Within ML-DFT (r2SCAN), Ta16Cr8Ge7Rh in Cmm2 is found to have an interband ε2 (3 eV) of 19.9. KBe2F5 in C2 was studied in ML-r2SCAN shifted to the HSE06 gap, where its Abbe number equals 130. Within ML-DFT (r2SCAN), Ti25V4Mo10N38 in P63/mmc is found to have a lead of parallel spins over the best other order of -13 meV per magnetic atom. LiBiGeS4 in P4/nbm was studied in ML-r2SCAN+rVV10, where its Young's modulus equals 50 GPa.